ML estimates:

Task: estimate the ML-r²SCAN+rVV10 result for I23 Bi12GeO20 (100) grown on R-3c AlF3 (10-14), fit 2 (remark: this method failed a lab check).
Answer: interfacial work of separation 1.04 J/m²

Q: What does ML-r²SCAN+rVV10 give for P-3m1 CaMg2As2 (0001) grown on R-3c TeO3 (01-12) (remark: this method failed a lab check)?
A: The interfacial work of separation is 3.19 J/m².

Task: estimate the ML-r²SCAN+rVV10 result for Cmcm KCuO2 (110) grown on Pbam Bi2Al4O9 (001) (remark: this method failed a lab check).
Answer: interfacial work of separation 0.46 J/m²

Q: What does ML-r²SCAN+rVV10 give for Fd-3m Si (100) grown on Pm-3m CsPbCl3 (100), fit 3 (remark: this method failed a lab check)?
A: The interfacial work of separation is 0.86 J/m².

Q: What does ML-r²SCAN+rVV10 give for I4/mcm Pt3Ge(101) on R-3m Bi2GeTe4(0001) (remark: this method failed a lab check)?
A: The interfacial work of separation is 1.05 J/m².

Q: What does ML-r²SCAN+rVV10 give for Pnma CaZrO3 (010) grown on P3_121 GeO2 (10-10) (remark: this method failed a lab check)?
A: The interfacial work of separation is 2.59 J/m².

Task: estimate the ML-r²SCAN+rVV10 result for Fdd2 Sr3As4 (010) grown on Fd-3m ZnRh2O4 (110) (remark: this method failed a lab check).
Answer: interfacial work of separation 2.28 J/m²

Task: estimate the ML-r²SCAN+rVV10 result for Fm-3m Ag (111) grown on Pnnm OsSb2 (110) (remark: this method failed a lab check).
Answer: interfacial work of separation 1.48 J/m²

Task: estimate the ML-r²SCAN+rVV10 result for Fd-3m ZnAl2S4 (110) grown on Ia-3 Lu2O3 (110) (remark: this method failed a lab check).
Answer: interfacial work of separation 1.11 J/m²

Task: estimate the ML-r²SCAN+rVV10 result for I4/mcm Co2B (101) grown on Pm-3m LaPd3 (111) (remark: this method failed a lab check).
Answer: interfacial work of separation 3.17 J/m²

Q: What does ML-r²SCAN+rVV10 give for F-43m BN(110) on P4/nmm PbClF(001) (remark: this method failed a lab check)?
A: The interfacial work of separation is 0.25 J/m².

Q: What does ML-r²SCAN+rVV10 give for Cmc21 Bi2GeO5(110) on P63/mmc BaNiO3(11-20) (remark: this method failed a lab check)?
A: The interfacial work of separation is 1.03 J/m².